Estimates for ideal, clean interfaces

With ML-estimated r²SCAN+rVV10, we obtain for a film of tetragonal V₈N(100) on orthorhombic ScGe₂(021) a work of interfacial separation of 3.8 J/m2.